Machine-learning estimates, not calculations

Calculations on a Li interstitial paired with F replacing O in monoclinic hafnium dioxide with ML-estimated HSE yield a pairing energy for F_O′ + Li_i′ → (F_O–Li_i)′′ (isolated defects minus complex) of 0.57 eV.
Calculations on Cl on As's site next to Ga on As's site in zinc-blende GaAs (F-43m) with surrogate HSE yield a pairing energy for neutral pair from neutral constituents (isolated defects minus complex) of 2.09 eV.